Estimated by a model fitted to DFT

With estimated HSE06, we obtain for the Si-on-Hf substitution paired with As on the O sublattice at nearest-neighbour distance in monoclinic HfO2 (remark: shallow levels aren't counted) a charge transition level (+1/-1) below the conduction band minimum of 3.1 eV.

With ML-estimated HSE06, we obtain for a complex of one B atom in place of a host Si atom and substitutional Be on the Si site at nearest-neighbour separation in β-Si3N4 (remark: shallow levels aren't counted) a ε(+1/0) measured down from the conduction band edge of 5.62 eV.

Calculations on one C atom in place of a host Ca atom and S on the F sublattice on neighbouring sites in fluorite CaF2 with ML-HSE06 (remark: shallow levels aren't counted) yield a transition level below conduction band (-3/-4) of 0.85 eV.

With ML-HSE06, we obtain for the C-on-Si substitution adjacent to a single Ti atom replacing Si in 4H-SiC (remark: shallow levels aren't counted) a 0/-1 level below the conduction band minimum of 0.31 eV.

With surrogate HSE06, we obtain for a single Ca atom replacing Zr and the C_i defect side by side in monoclinic ZrO2 (space group P21/c) (remark: shallow levels aren't counted) a E_C − ε(-3/-4) of 1.07 eV.